{"formula": "Al5CS4", "sg": "I2_12_12_1", "xc": "ML-r²SCAN", "volume-specific absorption cross-section σ_abs/V of a small sphere in H₂O (700–1350 nm) [μm²/μm³]": 17}
{"formula": "Ba8PtIn2", "sg": "C2/m", "xc": "ML-r²SCAN", "density of states at the Fermi energy [per eV per atom]": 0.8}
{"formula": "aluminum gallium selenide (AlGaSe)", "sg": "R-3m", "xc": "ML-r²SCAN+rVV10 shifted to the HSE06 gap", "ordinary refractive index at 589 nm": 3.3}
{"formula": "strontium rhodium oxide (SrRh2O4)", "sg": "Fd-3m", "xc": "ML-r²SCAN", "⟨ħω_LO⟩ [meV]": 50}
{"formula": "ZnSe/In0.6875Ga0.3125As0.5P0.5 on InP(001)", "xc": "ML-HSE06+SOC", "estimated band gap of ZnSe [eV]": 1.9}
{"formula": "SrTh2As3", "sg": "Immm", "xc": "ML-r²SCAN+rVV10", "density of states at the Fermi level [per eV per atom]": 0.34}
{"formula": "Sr0.78Nb0.22Ox glass", "xc": "ML-r²SCAN with HSE06's shift", "remark": "a learned potential made the glass; this method failed a lab check", "index of refraction at 633 nm": 1.88}
{"formula": "BaPGaO6", "sg": "P312", "xc": "ML-r²SCAN", "effective e33 along the optimum direction [C/m2]": 0.4}
{"formula": "magnesium cobalt iridium oxide (Mg2Co3Ir8O3)", "sg": "P3m1", "xc": "ML-r²SCAN", "resistivity–mean free path product along the best axis [×10⁻¹⁶ Ω m²]": 12}
{"formula": "Ni5B2P", "sg": "I4/mcm", "xc": "ML-r²SCAN", "volume-specific absorption cross-section σ_abs/V of a small sphere in H₂O (400–700 nm) [μm²/μm³]": 19}
{"formula": "Mn2(CO2)3", "sg": "C2/c", "xc": "ML-r²SCAN", "maximum integrated spin magnetization within an atomic sphere [μ_B]": 4.3}
{"formula": "lithium gallium iodide (LiGaI4)", "sg": "Pnma", "xc": "ML-r²SCAN+rVV10", "bulk modulus of elasticity [GPa]": 11}